Estimates from a network trained on simulations for materials that may not exist (not first-principles results):

| Formula | Space group | System | Theory | Remark | Result |
|---|---|---|---|---|---|
| LiAg2Ir3Pd3O12 | P3m1 | (10-13) surface | ML-r2SCAN | - | work function 5.4 eV |
| copper niobium oxide CuNb₂O₆ | No. 14 | - | ML-r2SCAN, quasi-harmonic to first order | - | direction-averaged linear expansion coefficient αL(300 K) computed with the r2SCAN functional 7 ppm/°C |
| a-SiO₂/(Th,Zr)Ox/a-HfO₂ (Th:Zr = 75:25 in the interlayer) | - | - | ML-r2SCAN | a learned potential made the glass; this method failed a lab check; the HfO2 is largely crystalline | threshold-voltage change (ΔVTH) -0.33 V |
| SiO₂ | No. 20 | Pd-on-O substitution (Pd_O) | ML-r2SCAN with HSE06 band edges | further charges may be stable | (−/0) level relative to the valence band maximum 5.6 eV |
| SrCuInS3 | Cmcm | - | ML-r2SCAN+rVV10 | - | electron effective mass m* 0.3 m₀ |
| lanthanum cadmium oxide La₄Cd₃O₉ | No. 62 | - | ML-r2SCAN0 | - | static relative permittivity 21 |
| W | - | dilute O dopant | ML-r2SCAN | - | heat of solution with respect to the pure elemental solute 1.2 eV |
| BaAgScSe3 | P21/m | Sr on Ag's site, in the growth that favours it most | ML-r2SCAN+rVV10 with HSE06 band edges | further charges may be stable | formation energy (EF = Eg/2) 2.9 eV |
| yttrium platinum gallium silicide YPt₂GaSi | No. 129 | - | ML-r2SCAN | - | bulk modulus B 153 GPa |
| non-crystalline Sb-Si-Se-Ga (17 at.% Si, 10 at.% Se and 8 at.% Ga, balance Sb) | - | - | ML-HSE06 | a learned potential made the glass | predicted Eg excluding tail states 1.4 eV |
| barium scandium iridium oxide BaScIrO₆ | No. 149 | - | ML-r2SCAN | - | predicted band gap 0.0 eV |
| francium beryllium fluoride FrBeF₃ | No. 62 | for T = 300 K | ML-r2SCAN | - | lattice contribution to thermal conductivity in the isotopically pure limit 0.9 W/(m K) |
| titanium indium gallium boride Ti₁₀InGaB₁₆ | No. 187 | - | ML-r2SCAN | - | resistivity ρ at 300 K 17 μΩ·cm |
| Nb-Ru-Os compound NbRu₂Os | No. 40 | - | ML-r2SCAN | - | formation energy -0.1 eV/atom |
| β-Al1.25Ga0.75O3/β-Ga2O3 on β-Ga2O3(−201) | - | - | an ML model of a dielectric-dependent hybrid + spin-orbit coupling | this method failed a lab check | band offset VBM(first layer) − VBM(second layer) -0.3 eV |
| Cu2ZnO3 | Cmc21 | - | ML-r2SCAN | without LO-TO splitting | ω_max(Γ) 591 cm^-1 |
| Sr in Pd at 600 K | - | - | ML-r2SCAN | - | grain-boundary segregation free energy ΔG_seg -1.1 eV |
| Na₂Se (110)/CaTe (100) heterointerface | - | - | ML-r2SCAN+rVV10 with HSE06 band edges | - | band offset VBM(film) − VBM(substrate) -1.2 eV |
| non-crystalline indium scandium zinc oxide (In₀.₈₁Sc₀.₁₂Zn₀.₀₇O₁.₄₆₅) | - | - | ML-r2SCAN+rVV10 | a learned potential made the glass | per-atom formation energy -2.0 eV/atom |
| barium niobium oxide BaNb₄O₁₁ | No. 182 | Nb/Ba site exchange, charge: 0 | ML-r2SCAN | - | energy cost of swapping two nearby atoms 4.2 eV |
| calcium fluoride CaF₂ | No. 136 | (100) slab, from the bulk band edges | ML-r2SCAN+U | - | ionisation energy 9.5 eV |
| film of W (110) on B-terminated VB₂ (0001) | - | - | ML-r2SCAN+rVV10 | this method failed a lab check | separation work 5.7 J/m2 |
| CrSi/AlGaN₂ (0001̄) | - | - | ML-r2SCAN | - | interfacial energy γ 1.9 J/m2 |
| barium palladium selenide BaPdSe₂ | No. 65 | - | ML-r2SCAN | - | shear modulus G 18 GPa |